# Machine-learning estimates for real and hypothetical materials (not first-principles results)

When the Vac_Bi defect in monoclinic Bi3O4Cl [C2/c] (under the most favorable growth conditions for the defect) is calculated with ML-r²SCAN with HSE06 band edges (remark: further charges may be stable), the midgap formation energy is 2.58 eV. We ran ML-r²SCAN with HSE06 band edges on the Gd_Na defect in rhombohedral sodium yttrium oxide [R-3m] (under the most favorable growth conditions for the defect) (remark: further charges may be stable) and found that its midgap formation energy is -1.65 eV. When F on O's site in BaWO4 [I41/a] (in the growth that favours it most) is calculated with ML-r²SCAN with HSE06 band edges (remark: further charges may be stable), the midgap formation energy is 0.74 eV. When the Mg_Li defect in rhombohedral Li4TaNb3O12 [R3] (under the most favorable growth conditions for the defect) is calculated with ML-r²SCAN with HSE06 band edges (remark: further charges may be stable), the midgap formation energy is -1.35 eV. We ran ML-r²SCAN with HSE06 band edges on the Ti_Ba defect in tetragonal BaTiN2 [P4/nmm] (under the most favorable growth conditions for the defect) (remark: further charges may be stable) and found that its midgap formation energy is 1.41 eV. We ran an ML model of the study of a defect (r²SCAN, against HSE06's band edges) on the H_i defect in chalcopyrite BeSiP2 (remark: further charges may be stable) and found that its ΔHf of the defect at EF = E_VBM + Eg/2 in its most favorable growth limit is 1.88 eV. We ran ML-r²SCAN with HSE06 band edges on the Ga_Zn defect in rhombohedral Ga2ZnZrO6 [R3] (under the most favorable growth conditions for the defect) (remark: further charges may be stable) and found that its midgap formation energy is -0.89 eV. When the Cl_i defect in rhombohedral YScN2 [R-3m] is calculated with an ML model of the study of a defect (r²SCAN, against HSE06's band edges) (remark: further charges may be stable), the ΔHf of the defect at EF = E_VBM + Eg/2 in its most favorable growth limit is 6.45 eV. We ran ML-r²SCAN with HSE06 band edges on the Mn_Be defect in tetragonal Zn4BeS5 [I-4m2] (under the most favorable growth conditions for the defect) (remark: further charges may be stable) and found that its midgap formation energy is -0.11 eV. When Ga vacancy in GaGeTe [Pbca] (in the growth that favours it most) is calculated with ML-r²SCAN with HSE06 band edges (remark: further charges may be stable), the midgap formation energy is 1.23 eV. We ran ML-r²SCAN with HSE06 band edges on the O_i defect in orthorhombic SbO(NbO4) [P2_12_12_1] (under the most favorable growth conditions for the defect) (remark: further charges may be stable) and found that its midgap formation energy is 2.55 eV. We ran ML-r²SCAN with HSE06 band edges on As on S's site in Zn5Se4S [R3m] (in the growth that favours it most) (remark: further charges may be stable) and found that its midgap formation energy is 0.35 eV. When the Nb_W defect in orthorhombic mercury(II) tungstate [Pca2_1] is calculated with an ML model of the study of a defect (r²SCAN+rVV10, against HSE06's band edges, with one trapped carrier's self-interaction removed) (remark: further charges may be stable), the ΔHf of the defect at EF = E_VBM + Eg/2 in its most favorable growth limit is 1.00 eV. When the F_N defect in hexagonal Mg3In4N6 [P6_3/mmc] is calculated with an ML model of the study of a defect (r²SCAN, against HSE06's band edges) (remark: further charges may be stable), the ΔHf of the defect at EF = E_VBM + Eg/2 in its most favorable growth limit is -0.42 eV. We ran an ML model of the study of a defect (r²SCAN, against HSE06's band edges) on interstitial N in SiC [F-43m] (remark: further charges may be stable) and found that its ΔHf of the defect at EF = E_VBM + Eg/2 in its most favorable growth limit is 6.11 eV. We ran ML-r²SCAN with HSE06 band edges on the Vac_Al defect in cubic ordered AlAs0.875P0.125 [F-43m] (under the most favorable growth conditions for the defect) (remark: further charges may be stable) and found that its midgap formation energy is 3.16 eV.